# Properties predicted by machine learning for real and hypothetical materials (not simulated directly)

With ML-r²SCAN, we obtain for a Nb6C5/AlAs(001) stack an interfacial energy γ of 1.36 J m-2. Calculations on the monoclinic F7FeMnTe(010) surface in P21/c with ML-r2SCAN+U yield a specific surface energy of 0.31 J m-2. With ML-r²SCAN, we obtain for the zircon-type calcium chromate(101) surface (from the bulk band edges) an IP of 6.27 eV. With an ML model of a dielectric-dependent hybrid + SOC, we obtain for the interface of NaTaO3 with YGaO3, pseudomorphic on LaGaO3(001) (remark: this method failed a lab check) a valence band offset E_v(NaTaO3) − E_v(YGaO3) of -0.17 eV. With ML-HSE06, we obtain for AgScSe2 in P-421m a predicted bandgap of 1.48 eV. With ML-r2SCAN+D3, we obtain for a-Ge17As11Sb24Se48 (remark: a learned potential made the glass) a formation energy per atom (ΔE_f) of -0.10 eV per atom. With ML-r²SCAN, we obtain for monoclinic CuGa2RuSi2 in Cm a predicted bandgap of 0.00 eV. Calculations on the hexagonal Ga3N8PtZr12(0001) surface in P63/mmc with ML-RPBE yield a H adsorption energy (RPBE) of -1.03 eV. With ML-HSE06, we obtain for the tetragonal CaCr3Li4O12(101) surface in I-42d (from the bulk band edges) an IP of 8.09 eV. Calculations on the (001) surface of Al2Si4O11 in P-1 (from the bulk band edges) with ML-r2SCAN+rVV10 yield an IP of 7.14 eV. Calculations on the monoclinic O8Sn3Sr2(100) surface in C2/m (from the bulk band edges) with ML-r²SCAN yield an IP of 3.62 eV. With ML-HSE06, we obtain for Zr_Na in hexagonal GeNaNd3S7 in P63 (remark: further charges may be stable; 4f levels left out) a (+1/0) CTL above the VBM of 2.68 eV.